Surrogate-model predictions

[estimated r²SCAN+rVV10] I4/mcm Ta2Ni(110)/Fd-3m LaMg2(110): work of separation = 3.18 J/m²
[estimated r²SCAN+rVV10] Fm-3m Co(100)/Fm-3m LuS(100): work of separation = 2.15 J/m²
[estimated r²SCAN+rVV10] Pm-3m VTc(110)/Pnma YAlO3(100) (remark: this method failed a lab check: work of separation): work of separation = 2.19 J/m²
[estimated r²SCAN+rVV10] P2_12_12 Pd7Se4(010)/P6_3/mmc Ti2GaN(0001): work of separation = 4.18 J/m²
[estimated r²SCAN+rVV10] P6_3/mmc Sr(0001)/Pm-3n Nb3Pt(111): work of separation = 2.36 J/m²
[estimated r²SCAN+rVV10] Fm-3m Ag(111) on R-3m Sb(0001): work of separation = 1 J/m²
[estimated r²SCAN+rVV10] P-42_1c Pd4S(110)/P4/nmm BiOF(001) (remark: this method failed a lab check: work of separation): work of separation = 0.86 J/m²
[estimated r²SCAN+rVV10] Fd-3m ZrW2(110)/Pm-3n Nb3Pt(110): work of separation = 6.26 J/m²
[estimated r²SCAN+rVV10] Fdd2 Ag2O3(010) on Pmmm KAuO2(001): work of separation = 0.84 J/m²
[estimated r²SCAN+rVV10] Pm-3m ThRh3(110)/Pm-3m PrMg(100): work of separation = 4.12 J/m²
[estimated r²SCAN+rVV10] Fm-3m NbN(100)/Fm-3m LaS(100): work of separation = 1.11 J/m²
[estimated r²SCAN+rVV10] I4/mcm SrS2(112) on Fm-3m AgBr(100): work of separation = 0.72 J/m²
[estimated r²SCAN+rVV10] F-43m AgI(110)/Fm-3m PbTe(110): work of separation = 0.57 J/m²
[estimated r²SCAN+rVV10] Cmcm NbB(111)/Pm-3m YMg(100): work of separation = 3.19 J/m²
[estimated r²SCAN+rVV10] I4_1md TaP(001)/R-3m TlBiTe2(01-12) (remark: this method failed a lab check: work of separation): work of separation = 2.57 J/m²
[estimated r²SCAN+rVV10] Pnma LaRhO3(001) on Fm-3m Ba2MgWO6(110): work of separation = 1.11 J/m²